A fitted model's guesses for materials that may not exist

Crystal  Theory  Remark  Result
Si35.6Ca5.3O24.2N34.9 glass  ML-r2SCAN+rVV10  a learned potential made the glass  ΔEf -1.84 eV atom⁻¹
double-layer PdS2  ML-r2SCAN+rVV10  this method failed a lab check  work of adhesion 0.400 J/m^2